Machine-learning estimates, not calculations

VFeSb(110) on a CuBr(110) substrate; ML-estimated r²SCAN+rVV10; work of separation (WoS): 1.44 J/m^2
ZnSnSb2(100) on a NaI(100) substrate; ML-estimated r²SCAN+rVV10; work of separation (WoS): 0.22 J/m^2
HoTe(100) on an YSe(100) substrate; ML-estimated r²SCAN+rVV10; work of separation (WoS): 0.63 J/m^2
Fm-3m Li2S(111) on P21/c NdPO4(001); ML-estimated r²SCAN+rVV10; work of separation (WoS): 0.62 J/m^2
R-3m PtCoO2(01-12) on R-3 CaSnF6(01-12); ML-estimated r²SCAN+rVV10 (remark: this method failed a lab check: work of separation); work of separation (WoS): 0.65 J/m^2
InGaZnO4(11-20) on a CaF2(110) substrate; ML-estimated r²SCAN+rVV10; work of separation (WoS): 0.93 J/m^2
Cs2S3(110) on a Li2S(111) substrate; ML-estimated r²SCAN+rVV10; work of separation (WoS): 0.23 J/m^2
ScSe(100) on an Y2BiO2(001) substrate; ML-estimated r²SCAN+rVV10; work of separation (WoS): 1.41 J/m^2
YbHg(100) on a Lu2WO6(001) substrate; ML-estimated r²SCAN+rVV10 (remark: this method failed a lab check: work of separation); work of separation (WoS): 1.92 J/m^2
WSi2(110) on a KHoS2(10-14) substrate; ML-estimated r²SCAN+rVV10 (remark: this method failed a lab check: work of separation); work of separation (WoS): 1.14 J/m^2
Nb(110) on an AgCuS(110) substrate; ML-estimated r²SCAN+rVV10 (remark: this method failed a lab check: work of separation); work of separation (WoS): 2.93 J/m^2
ZrMo2(111) on an AlP(110) substrate; ML-estimated r²SCAN+rVV10 (remark: this method failed a lab check: work of separation); work of separation (WoS): 3.15 J/m^2
Cr(100) on a PbZrO3(001) substrate; ML-estimated r²SCAN+rVV10 (remark: this method failed a lab check: work of separation); work of separation (WoS): 2.03 J/m^2
LaRh(010) on a Zr5Si3(10-10) substrate; ML-estimated r²SCAN+rVV10; work of separation (WoS): 2.42 J/m^2
Pnma TiB(101) on Fm-3m RbI(110); ML-estimated r²SCAN+rVV10 (remark: this method failed a lab check: work of separation); work of separation (WoS): 1.02 J/m^2
P4/nmm Ta2Se(001) on I4/mmm Ba4As2O(001); ML-estimated r²SCAN+rVV10 (remark: this method failed a lab check: work of separation); work of separation (WoS): 0.45 J/m^2
P21212 Pd7Se4(100) on Pnma NiGe(001); ML-estimated r²SCAN+rVV10; work of separation (WoS): 2.56 J/m^2
Sr(0001) on a PdCu3(100) substrate; ML-estimated r²SCAN+rVV10; work of separation (WoS): 2.33 J/m^2
LuPd(110) on a SnSe2(0001) substrate; ML-estimated r²SCAN+rVV10 (remark: this method failed a lab check: work of separation); work of separation (WoS): 2.45 J/m^2
TiSb2(101) on a Ti2GaN(10-10) substrate; ML-estimated r²SCAN+rVV10; work of separation (WoS): 1.57 J/m^2
Sn(100) on a LaGa2(10-12) substrate; ML-estimated r²SCAN+rVV10; work of separation (WoS): 1.8 J/m^2
Pm-3m BaNbO3(110) on P-62m Pd2Ge(10-10); ML-estimated r²SCAN+rVV10; work of separation (WoS): 1.43 J/m^2
Pt2B(0001) on a CaNb2O6(100) substrate; ML-estimated r²SCAN+rVV10 (remark: this method failed a lab check: work of separation); work of separation (WoS): 0.76 J/m^2
hexagonal La(0001) on a ScGe(111) substrate; ML-estimated r²SCAN+rVV10; work of separation (WoS): 2.02 J/m^2